| Compound | Symmetry | Functional | Result |
|---|---|---|---|
| tetragonal InPd6Zr | P4/mmm | ML-r²SCAN | ħω_p 3.74 eV |
| tetragonal AuMn | P4/mmm | ML-r2SCAN, from the Fermi surface | mean plasma frequency 5.98 eV |
| orthorhombic Al3CaPt4 | Pmma | ML-r²SCAN | ħω_p 4.41 eV |
| orthorhombic BiFeY2 | Amm2 | ML-r²SCAN | ħω_p 1.79 eV |
| V4Pt3Se16 | C2/m | ML-r2SCAN+rVV10 | ħω_p 1.15 eV |
| cubic BaGe2Pd9 | Im-3m | ML-r²SCAN | ħω_p 3.04 eV |
| Mg5NiAg | P4/mmm | ML-r²SCAN | ħω_p 6.39 eV |
| tetragonal Ge4MoNbSr12 | I-42m | ML-r²SCAN | ħω_p 1.07 eV |
| monoclinic Au6Cu2Mg5Pt6 | Cm | ML-r²SCAN | ħω_p 5.18 eV |
| cubic I8Na6Tl | Fm-3m | ML-r2SCAN+rVV10 | ħω_p 1.19 eV |
| monoclinic Cu3Ir6La6Li3Zr4 | Cm | ML-r²SCAN | ħω_p 2.14 eV |
| monoclinic CoPt4Rh3 | C2/m | ML-r²SCAN | ħω_p 5.54 eV |
| cubic MgNbNiZn | F-43m | ML-r²SCAN | ħω_p 3.74 eV |
| V5Fe3CoPt | P-1 | ML-r²SCAN | ħω_p 3.00 eV |
| monoclinic AuCuGe2Si2 | C2/m | ML-r²SCAN | ħω_p 2.71 eV |
| Zr3RhPtSnZn3 | P-6 | ML-r²SCAN | ħω_p 2.83 eV |